Estimated by a model fitted to DFT

Compound & Theory & Remark & Result \\
\hline
orthorhombic TiSi(110) grown on hexagonal C(0001) & surrogate r2SCAN+rVV10 & - & ideal work of separation (W_sep) 0.53 J/m² \\
hexagonal TiB₂(0001) grown on AlB2-type YSi₂(112̄0) & surrogate r2SCAN+rVV10 & - & ideal work of separation (W_sep) 3.46 J/m² \\
P63/mmc CuS(0001) on Fm-3m Ir(111) & surrogate r2SCAN+rVV10 & - & ideal work of separation (W_sep) 2.41 J/m² \\
rhombohedral CaCO₃(101̄4) grown on hexagonal BeO(112̄0) & surrogate r2SCAN+rVV10 & - & ideal work of separation (W_sep) 0.96 J/m² \\
B20 PdGa(100) grown on bcc Na(110) & surrogate r2SCAN+rVV10 & - & ideal work of separation (W_sep) 1.39 J/m² \\
Ca(001) bonded to Y-terminated YB₂(112̄1) & surrogate r2SCAN+rVV10 & this method has passed no lab check, and failed one on pairs that react & separation work 1.25 J/m² \\
Pm-3m MgPd(111) on P6/mmm MgB2(10-11) & surrogate r2SCAN+rVV10 & - & ideal work of separation (W_sep) 2.5 J/m² \\
C15 NdPt₂(110) grown on tetragonal V₅Si₃(110) & surrogate r2SCAN+rVV10 & - & ideal work of separation (W_sep) 3.86 J/m² \\
AlB2-type YSi₂(101̄1) grown on tetragonal Zr₂Ni(211) & surrogate r2SCAN+rVV10 & - & ideal work of separation (W_sep) 3.19 J/m² \\
TiSi₂(021) (Cmcm) grown on rhombohedral SrSn₂As₂(0001) & surrogate r2SCAN+rVV10 & - & ideal work of separation (W_sep) 0.83 J/m² \\
Nb(110) bonded to Ti-terminated TiB₂(0001) & surrogate r2SCAN+rVV10 & this method has passed no lab check, and failed one on pairs that react & separation work 4.91 J/m² \\
tetragonal SnO₂(110) grown on half-Heusler NdPdBi(110) & surrogate r2SCAN+rVV10 & - & ideal work of separation (W_sep) 1.92 J/m² \\
orthorhombic ScSi(001) grown on cubic Nb₃Pt(110) & surrogate r2SCAN+rVV10 & - & ideal work of separation (W_sep) 3.71 J/m² \\
orthorhombic V₃B₄(001) grown on cubic LaZn(110) & surrogate r2SCAN+rVV10 & - & ideal work of separation (W_sep) 3.21 J/m² \\
rock-salt TmN(100) grown on cubic Cu₃TaS₄(100) & surrogate r2SCAN+rVV10 & - & ideal work of separation (W_sep) 1.13 J/m² \\
hexagonal MoC(101̄0) grown on cubic BaNbO₃(100) & surrogate r2SCAN+rVV10 & - & ideal work of separation (W_sep) 2.82 J/m² \\